{"formula": "Sr6Te3OS2", "sg": "C2/m", "case": "(10-1) surface", "xc": "ML-r2SCAN+rVV10", "estimated Eg,surf [eV]": 2.01}
{"formula": "MgGa4O7(31-1) surface", "sg": "C2/c", "xc": "ML-r2SCAN", "estimated Eg,surf [eV]": 2.52}
{"formula": "Ba3MgTa2O9", "sg": "P-3m1", "case": "(0001) surface", "xc": "ML-r2SCAN", "estimated Eg,surf [eV]": 3.16}
{"formula": "ordered Na2Sn0.5Ge0.5Ir2S6(40-1) surface", "sg": "C2/m", "xc": "ML-r2SCAN+rVV10", "estimated Eg,surf [eV]": 0.37}
{"formula": "Ba2CoSi2O7(100) surface", "sg": "P-421m", "xc": "ML-r2SCAN+U", "estimated Eg,surf [eV]": 2.89}
{"formula": "Ca3SiO", "sg": "Pnma", "case": "(100) surface", "xc": "ML-r2SCAN+rVV10", "estimated Eg,surf [eV]": 0.17}
{"formula": "KBiTi2O6(110) surface", "sg": "Pmm2", "xc": "ML-r2SCAN", "estimated Eg,surf [eV]": 2.74}
{"formula": "Cs10K2InCu3Sb6(012) surface", "sg": "P-1", "xc": "ML-r2SCAN+rVV10", "estimated Eg,surf [eV]": 0.61}
{"formula": "Ba2ZnF6(110) surface", "sg": "Cmce", "xc": "ML-r2SCAN", "estimated Eg,surf [eV]": 5.63}
{"formula": "Ag40TiSi7O32(111) surface", "sg": "Cm", "xc": "ML-r2SCAN", "estimated Eg,surf [eV]": 0.54}
{"formula": "BaAcAlS4(100) surface", "sg": "P21/m", "xc": "ML-r2SCAN+rVV10", "estimated Eg,surf [eV]": 2.57}
{"formula": "BaCu2O3(001) surface", "sg": "Cmmm", "xc": "ML-r2SCAN", "estimated Eg,surf [eV]": 0.85}